# Approximate values from a learned model for real and hypothetical materials (not simulated directly)

* Au7Pt2 (P-31m): ML-r²SCAN interband ε2 (5 eV) 5.17
* Nb3Fe3B (Fd-3m): ML-r²SCAN interband ε2 (5 eV) 10.8
* Sr2Zr5Cu9Rh (I4/mcm): ML-r²SCAN interband ε2 (5 eV) 7.45
* HfAl6Ag3Pd15Au8 (Cmmm): ML-r²SCAN interband ε2 (5 eV) 5.60
* PdY4As3 (P4/mmm): ML-r²SCAN interband ε2 (5 eV) 8.8
* Zr2V3B6 (Cmmm): ML-r²SCAN interband ε2 (5 eV) 10.5
* Y6CP2Ge3 (C2/m): ML-r²SCAN interband ε2 (5 eV) 8.6
* Rh3Zn3Ga (Cmmm): ML-r²SCAN interband ε2 (5 eV) 6.23
* Sn16Ir7Mg6 (Fm-3m): ML-r²SCAN interband ε2 (5 eV) 9.8
* Co3Fe3ZrB (Cmmm): ML-r²SCAN interband ε2 (5 eV) 7.55
* Sr2Ge9SbIr7 (P42/mcm): ML-r²SCAN interband ε2 (5 eV) 10.5
* GaPtMg3 (Pm): ML-r²SCAN interband ε2 (5 eV) 4.12